Estimated by a model fitted to DFT

[ML-HSE06 hybrid DFT] monoclinic hafnium dioxide (P21/c, No. 14), complex formed by a native hafnium interstitial and lanthanum incorporated on the hafnium sublattice: complex binding energy (energy released on pairing) for La_Hf[−] + Hf_i[0] → (La_Hf-Hf_i)[−] = 0.5 eV
[ML-HSE06 hybrid DFT] carborundum (F-43m, No. 216), vacancy-assisted diffusion of substitutional nitrogen on carbon sites, 3C, charge state +3: migration barrier = 4.86 eV